# Machine-learning estimates for known or invented materials

Q: What does ML-PBEsol+SOC give for cubic Ir6Sn2B [Fm-3m]?
A: The bulk resistivity at room temperature is 38 μΩ·cm.

Q: What does ML-r2SCAN give for trigonal MgFe2B4MoPt4 [P3m1]?
A: The bulk resistivity at room temperature is 38 μΩ·cm.

Q: What does ML-r2SCAN give for monoclinic Hf5Sb [C2/m]?
A: The bulk resistivity at room temperature is 78 μΩ·cm.

Q: What does ML-r2SCAN give for orthorhombic LaNiGa [Pnma]?
A: The bulk resistivity at room temperature is 111 μΩ·cm.